1. BeSiP2 (space group I-42d), (110) surface: ML-r2SCAN+rVV10 ionization energy 5.83 eV
2. (111)-oriented LiScSi surface (space group F-43m, no. 216): ML-r²SCAN ionization energy 3.33 eV
3. (11-20)-oriented Y2Bi12InIrO24 surface (space group R-3, no. 148): ML-r²SCAN ionization energy 3.74 eV
4. (102)-oriented C6H8Cl2N2O2Zn surface (space group Pc, no. 7): ML-r2SCAN+rVV10 ionization energy 6.62 eV